Calculated results with some random noise added

BAs (F-43m, cubic), diffusion of boron-site zinc via boron vacancies, zinc-blende, q = -4; approximate HSE06 (remark: The guest and the vacancy have formal charges of one sign, so they may repel, and be kept together only by the definition; In r2SCAN a form with the empty site further from the guest, or the host further rearranged, lies up to 0.2 eV below the lowest compact form; The r2SCAN search in 216 sites also met a path whose top is at only about 3.1 eV); E_m (3D): 3.76 eV
GeO₂ (P4₂/mnm, tetragonal), diffusion of germanium-site lanthanum via germanium vacancies, rutile, q = -5; approximate r2SCAN; migration barrier E_m in the [0 0 1] direction: 2.4 eV
TiO₂ (titanium oxide) (P4₂/mnm, tetragonal), diffusion of titanium-site yttrium via titanium vacancies, rutile, q = -5; approximate r2SCAN (remark: The guest and the vacancy have formal charges of one sign, so they may repel, and be kept together only by the definition); migration barrier E_m in the [0 0 1] direction: 1.89 eV
Si, migration of the arsenic interstitial, q = +1; approximate HSE06 (remark: In r2SCAN a form with the displaced host atom further from the guest, or the host further rearranged, lies up to 0.1 eV below the lowest compact form); E_m (3D): 0.19 eV